{"formula": "BiCl6PbTl", "sg": "P312", "xc": "ML-r2SCAN+rVV10", "electron effective mass [m_e]": 0.85}